Rough figures, taken from calculations and perturbed at random

Calculations on Ta substituting for Hf in HfO2 in Pca21 with approximate HSE06 (remark: some electrons of Ta_Hf(-3) may be the host's own) yield a ε(-1/-3) − E_V of 5.41 eV. Calculations on one Si atom in place of a host B atom immediately neighbouring a single B atom replacing N in bulk hexagonal BN with approximate HSE06 yield a transition level above valence band (0/-1) of 3.23 eV. Calculations on W atom at an interstitial site with charge +2 in Al2O3 (corundum, unpaired electrons: 2) with approximate r2SCAN (remark: 1 of the search's elastic bands or relaxations gave no result, which could hide a lower path) yield a kinetic barrier to long-range diffusion (along [0 0 1]) of 4.13 eV. Calculations on a Sr atom occupying a Hf site paired with a H atom at an interstitial site in HfZrO4 in Pc (an ordered alloy) with approximate HSE06 (remark: the host may rearrange around Sr_Hf–H_i(+1)) yield a binding energy (positive if they attract) (Sr_Hf(0) + H_i(+1) → Sr_Hf–H_i(+1)) of 0.3 eV. Calculations on a nearest-neighbor pair of Sr on the Zr site and La on the Zr site in monoclinic ZrO2 in P21/c with approximate HSE06 (remark: the host may rearrange around La_Zr–Sr_Zr(0); the host may rearrange around La_Zr(+2); the host may rearrange around Sr_Zr(+2)) yield a binding energy (positive if they attract) (Fermi level at the host's own trapped hole's level) of -0.03 eV. Calculations on the Mg_Ga-V_Ga complex in wurtzite GaN with approximate HSE06 (remark: Mg_Ga–v_Ga(-4) may not be converged; Mg_Ga–v_Ga can rearrange into a lower defect) yield a (-3/-4) level measured from the valence band maximum of 3.3 eV.